Estimates for ideal, clean interfaces

Within surrogate r2SCAN+rVV10, the Na₂HgO₂(001)/ZnWO₄(010) interface is found to have a work of separation (WoS) of 0.74 J/m^2. P6/mmm LaCu2(0001) on Pmc21 ScAlN2(100) [wurtzite (11-20)] was studied in surrogate r2SCAN+rVV10 (remark: this method failed a lab check: work of separation), where its work of separation (WoS) equals 1.85 J/m^2.